Estimated by a model fitted to DFT

[ML-HSE06] HfZrO4 [Pc], Ge on Hf's site next to Mg on Hf's site, an ordered alloy (remark: shallow levels aren't counted): ε(-2/-4) − E_V = 4.48 eV
[estimated HSE06] 4H-SiC, Cl atom occupying a C site next to a Pd_Si substitution (remark: shallow levels aren't counted): ε(0/-1) referenced to the valence band edge = 2.77 eV
[ML-predicted HSE06] θ-Al2O3, Sn substituting for Al beside substitutional As on the O sublattice (remark: shallow levels aren't counted): transition level above valence band (+2/+1) = 1.63 eV
[ML-estimated HSE06] monoclinic ZrO2, complex of substitutional Ba on the Zr sublattice and I replacing an O atom (remark: shallow levels aren't counted): ε(+1/-1) referenced to the valence band edge = 1.64 eV